# Learned estimates of DFT results (not calculations)

[ML-DFT (r2SCAN)] Ca4GeO8Si (space group Cmce), temperature: 300: average lattice thermal conductivity κL at 300 K without isotope scattering (Boltzmann transport equation, r2SCAN) = 4.0 W/mK
[ML-DFT (r2SCAN)] Ba4RhNbO8 (space group P4/nmm), at 300 K: kL (no isotope scattering) = 4.1 W/mK
[ML-DFT (r2SCAN)] MgO6Zn5 (space group P31m): average lattice thermal conductivity κL at 300 K without isotope scattering (Boltzmann transport equation, r2SCAN) = 32.0 W/mK
[ML-DFT (r2SCAN)] Li2InIO6 (space group R3): average lattice thermal conductivity κL at 300 K without isotope scattering (Boltzmann transport equation, r2SCAN) = 5.9 W/mK
[ML-DFT (r2SCAN)] KCr5Se8 (space group C2/m), at 300 K: kL (no isotope scattering) = 2.18 W/mK
[ML-r2SCAN+rVV10] AgAuK2S2 (space group Pnma): average lattice thermal conductivity κL at 300 K without isotope scattering (Boltzmann transport equation, r2SCAN) = 0.90 W/mK
[ML-r2SCAN+rVV10] Ag5Se6Sr2Y (space group C2/m), calculated at 300 K: kL (no isotope scattering) = 0.55 W/mK
[ML-DFT (r2SCAN)] Sr3NiO4 (space group Cmmm): average lattice thermal conductivity κL at 300 K without isotope scattering (Boltzmann transport equation, r2SCAN) = 4.4 W/mK
[ML-DFT (r2SCAN)] RbCeTe2 (space group R-3m): average lattice thermal conductivity κL at 300 K without isotope scattering (Boltzmann transport equation, r2SCAN) = 2.67 W/mK
[ML-r2SCAN+rVV10] GaRh2SbTa2 (space group I-42d): average lattice thermal conductivity κL at 300 K without isotope scattering (Boltzmann transport equation, r2SCAN) = 18.5 W/mK
[ML-r2SCAN+U] Cu2MgO8V2 (space group P21/c), calculated at 300 K: kL (no isotope scattering) = 4.3 W/mK
[ML-DFT (r2SCAN)] Ga4Sb3As (space group I-42m), temperature: 300: average lattice thermal conductivity κL at 300 K without isotope scattering (Boltzmann transport equation, r2SCAN) = 23.0 W/mK
[ML-r2SCAN+rVV10] Al2GeMgP4 (space group P-1), temperature: 300: average lattice thermal conductivity κL at 300 K without isotope scattering (Boltzmann transport equation, r2SCAN) = 27.9 W/mK
[ML-DFT (r2SCAN)] BaGa2O7W (space group P21/c): average lattice thermal conductivity κL at 300 K without isotope scattering (Boltzmann transport equation, r2SCAN) = 2.17 W/mK
[ML-DFT (r2SCAN)] kesterite Ag2S4SiZn: average lattice thermal conductivity κL at 300 K without isotope scattering (Boltzmann transport equation, r2SCAN) = 0.76 W/mK
[ML-DFT (r2SCAN)] AsBSn2 (space group I-42d), calculated at 300 K: kL (no isotope scattering) = 32.3 W/mK
[ML-r2SCAN+rVV10] KTl3Ge2Se8 (space group C2/m), at 300 K: kL (no isotope scattering) = 0.296 W/mK
[ML-DFT (r2SCAN)] F11LaPd2 (space group I4/mcm), calculated at 300 K: kL (no isotope scattering) = 1.76 W/mK
[ML-DFT (r2SCAN)] Cs6Li5O20Rb4V5 (space group C2/m), calculated at 300 K: kL (no isotope scattering) = 0.58 W/mK
[ML-r2SCAN+rVV10] Bi2Te3 (space group I41md), calculated at 300 K: kL (no isotope scattering) = 1.24 W/mK
[ML-DFT (r2SCAN)] tetragonal inverse spinel Mg2O4Sn, temperature: 300: average lattice thermal conductivity κL at 300 K without isotope scattering (Boltzmann transport equation, r2SCAN) = 19.1 W/mK
[ML-r2SCAN+rVV10] CeMnRbSe3 (space group Cmcm), calculated at 300 K: kL (no isotope scattering) = 1.42 W/mK
[ML-r2SCAN+U] MgO3V (space group Cmcm), calculated at 300 K: kL (no isotope scattering) = 12.8 W/mK
[ML-DFT (r2SCAN)] BaHfS3 (space group R-3c): average lattice thermal conductivity κL at 300 K without isotope scattering (Boltzmann transport equation, r2SCAN) = 1.99 W/mK
[ML-DFT (r2SCAN)] BiGdO3 (space group Pnma), calculated at 300 K: kL (no isotope scattering) = 3.20 W/mK
[ML-DFT (r2SCAN)] CsH3P2O7·H2O (space group P-1), temperature: 300: average lattice thermal conductivity κL at 300 K without isotope scattering (Boltzmann transport equation, r2SCAN) = 0.81 W/mK
[ML-r2SCAN+U] BaF4OV (space group Fdd2), calculated at 300 K: kL (no isotope scattering) = 1.06 W/mK
[ML-DFT (r2SCAN)] Ca2GaO6Ta (space group Pca21), calculated at 300 K: kL (no isotope scattering) = 4.2 W/mK
[ML-DFT (r2SCAN)] Zn2(AsO4)(OH) (space group P-1), at 300 K: kL (no isotope scattering) = 3.5 W/mK
[ML-DFT (r2SCAN)] BeCu2S2Se2Si (space group C2), calculated at 300 K: kL (no isotope scattering) = 7.3 W/mK
[ML-r2SCAN+U] Ba8CaF48Sr7Zn8 (space group P42nm), calculated at 300 K: kL (no isotope scattering) = 1.26 W/mK
[ML-r2SCAN+rVV10] Ba4ZrSe6 (space group R-3c), at 300 K: kL (no isotope scattering) = 1.19 W/mK